Estimated by a model fitted to DFT

Pm-3n W(100) on Pnma Ir2Si(010) by ML-r2SCAN+rVV10 => work of separation per unit area 5.8 J m⁻²
R-3m Cs2O(0001) on P63/mmc Zr2N2S(0001) by ML-r2SCAN+rVV10 => work of separation per unit area 0.48 J m⁻²